Surrogate-model predictions

crystal  symmetry  case  method  remark  result
rutile SnO2  -  Ag_Sn-B_Sn pair  surrogate HSE06  -  energy gain upon Ag_Sn(-3) + B_Sn(-1) → Ag_Sn–B_Sn(-4) -0.63 eV
diamond  -  P at a site normally held by C as a nearest neighbour of interstitial N  estimated HSE06  -  binding energy for P_C(0) + N_i(-1) → P_C–N_i(-1) 1.56 eV
m-HfO2  -  P occupying one O site in the first coordination shell of the O vacancy  ML-predicted HSE06  shallow levels aren't counted  transition level below conduction band (+3/+1) 3.65 eV
4H-SiC  -  complex of Bi substituting for C and a C interstitial  ML-predicted HSE06  -  stabilization energy of the pair in Bi_C(+1) + C_i(0) → Bi_C–C_i(+1) 0.67 eV
wurtzite AlN  -  vacancy left by a missing N atom directly beside one Sn atom in place of a host Al atom  surrogate HSE06  shallow levels aren't counted  transition level above valence band (+1/0) 3.33 eV
zinc-blende GaAs  F-43m  Sn substituting for Ga in the first coordination shell of a single Li interstitial  ML-predicted HSE06  -  neutral-state association energy -0.05 eV
BN  F-43m  first-neighbour pair formed by interstitial H and the As-on-N substitution  surrogate HSE06  -  binding energy of the pair in charge state -1 0.39 eV
wurtzite ZnO  -  one Ga atom in place of a host Zn atom with the Zn_i defect as its nearest neighbour  ML-HSE06  -  binding energy, neutral complex from neutral partners -0.55 eV
rock-salt MgO  -  1NN complex of substitutional B on the Mg site with the Cl-on-O substitution  ML-estimated HSE06  shallow levels aren't counted  0/-1 ionization level above the VBM 6.04 eV
α-Al2O3  R-3c  extra Ni atom between lattice sites immediately neighbouring an extra Li atom between lattice sites  ML-HSE06  shallow levels aren't counted  thermodynamic +3/+2 level above the valence band 2.47 eV
α-quartz SiO2  -  Al on Si's site next to interstitial H  ML-estimated HSE06  -  equilibrium binding energy at the conduction band's bottom -0.9 eV
HfSiO4  I41/amd  complex of Cl in place of one O atom and Ge in place of one Si atom  ML-estimated HSE06  shallow levels aren't counted  CBM-referenced depth of ε(+2/+1) 7.07 eV
α-GaN  -  extra, interstitial F atom paired with a Ga interstitial  ML-predicted HSE06  -  E_B (neutral) 3.63 eV
anatase TiO2  -  Ge on Ti's site next to Zn on Ti's site  ML-predicted HSE06  shallow levels aren't counted  transition level above valence band (0/-2) 1.22 eV
beta-Si3N4  -  tantalum on the silicon site paired with interstitial iron  ML-estimated HSE06  shallow levels aren't counted  0/-1 transition level relative to the CBM (downward) 1.45 eV
α-SnO  P4/nmm  chlorine replacing an oxygen atom next to a sodium atom occupying a tin site  ML-predicted HSE06  -  neutral complex dissociation energy 1.06 eV